Estimates for ideal, clean interfaces

Ama2 Sr2GeSe4(010) on F-43m GaSb(110) | ML-estimated r2SCAN+rVV10 | work of separation (WoS) 0.53 J/m2
P-3m1 Co2AlSi2(01-11) on a P-3m1 CaMg2As2(0001) substrate | ML-estimated r2SCAN+rVV10 (remark: this method failed a lab check: work of separation) | work of separation (WoS) 1.25 J/m2
Ir(001)–monoclinic tungsten trioxide-type WO3(−101) interface | ML-estimated r2SCAN+rVV10 (remark: this method failed a lab check: a work of adhesion's change between two substrates) | interfacial cleavage energy 0.82 J/m2
Pnma PdSi(101) on a P63/mmc Na3As(0001) substrate | ML-estimated r2SCAN+rVV10 (remark: this method failed a lab check: work of separation) | work of separation (WoS) 1.02 J/m2
Fm-3m Al(110) on a F-43m GaSb(110) substrate | ML-estimated r2SCAN+rVV10 (remark: this method failed a lab check: work of separation) | work of separation (WoS) 0.94 J/m2
P42/mnm MgSb2O6(100) on a Cmc21 Si2N2O(010) substrate | ML-estimated r2SCAN+rVV10 | work of separation (WoS) 3.18 J/m2
Fm-3m Ir(111) on I41/amd BaCu2O2(100) | ML-estimated r2SCAN+rVV10 (remark: this method failed a lab check: work of separation) | work of separation (WoS) 1.67 J/m2
Fddd RuAl2(001) on a R3m BaTiO3(11-20) substrate | ML-estimated r2SCAN+rVV10 | work of separation (WoS) 1.17 J/m2
P42/mnm CoGa3(100) on a P-6m2 MoC(10-10) substrate | ML-estimated r2SCAN+rVV10 | work of separation (WoS) 3.15 J/m2
C2/m Ga4GeO8(001) on a R3m InSe(0001) substrate | ML-estimated r2SCAN+rVV10 | work of separation (WoS) 0.29 J/m2
I41md TaAs(103) on a Fm-3m NbC(100) substrate | ML-estimated r2SCAN+rVV10 | work of separation (WoS) 1.15 J/m2
Cu(001) on B-ended Mo2B(001) (CuAl2 structure) | ML-estimated r2SCAN+rVV10 (remark: this method has passed no lab check, and failed one on pairs that react) | interfacial cleavage energy 3.6 J/m2
R-3m BaTiF6(01-12) on a P41212 TeO2(100) substrate | ML-estimated r2SCAN+rVV10 | work of separation (WoS) 0.47 J/m2
Pnma SrRuO3(100) on a Fd-3m LaRu2(110) substrate | ML-estimated r2SCAN+rVV10 | work of separation (WoS) 3.46 J/m2
P63/mmc V2AlC(0001) on a P312 SrGeTeO6(0001) substrate | ML-estimated r2SCAN+rVV10 (remark: this method failed a lab check: work of separation) | work of separation (WoS) 0.54 J/m2
P63/mmc MoTe2(0001) on a Fd-3m ZnRh2O4(111) substrate | ML-estimated r2SCAN+rVV10 | work of separation (WoS) 1.05 J/m2
Cmcm Ca3VN3(100) on a Pca21 HfO2(100) substrate | ML-estimated r2SCAN+rVV10 | work of separation (WoS) 1.4 J/m2
Fd-3m HfMo2(100) on a Fd-3m LaRh2(110) substrate | ML-estimated r2SCAN+rVV10 | work of separation (WoS) 4.32 J/m2
La(001)–MnP-type NiSi(111) interface | ML-estimated r2SCAN+rVV10 (remark: this method has passed no lab check, and failed one on pairs that react) | interfacial cleavage energy 2.92 J/m2
I4122 CdAs2(100) on a P63/m LaBr3(10-10) substrate | ML-estimated r2SCAN+rVV10 | work of separation (WoS) 0.62 J/m2
Cmcm CaAg(010) on a Fm-3m NaCl(100) substrate | ML-estimated r2SCAN+rVV10 (remark: this method failed a lab check: work of separation) | work of separation (WoS) 0.4 J/m2
P-62m CaP(10-10) on a Cmce P(010) substrate | ML-estimated r2SCAN+rVV10 | work of separation (WoS) 0.96 J/m2
P63/mmc Hf3Al3C5(0001) on a R-3m AgScO2(0001) substrate | ML-estimated r2SCAN+rVV10 (remark: this method failed a lab check: work of separation) | work of separation (WoS) 2.53 J/m2
Cmcm ZrTe5(021) on a P-4m2 HgCdTe2(100) [zincblende (110)] substrate | ML-estimated r2SCAN+rVV10 (remark: this method failed a lab check: work of separation) | work of separation (WoS) 0.2 J/m2